Surrogate-model predictions

According to ML-estimated HSE06, Ga substituting for B next to a missing N atom in h-BN (space group P63/mmc) (remark: shallow levels aren't counted) has a transition level for +1/0 relative to the VBM of 2.67 eV.

According to ML-HSE06, As substituting for O adjacent to Y at a site normally held by Si in α-quartz SiO2 (remark: shallow levels aren't counted) has a transition level above valence band (-1/-2) of 5.61 eV.